Surrogate-model predictions

tetragonal Ba2Nb5O9(001)/cubic CoAl(110) by surrogate r2SCAN+rVV10 → separation work 2 J/m2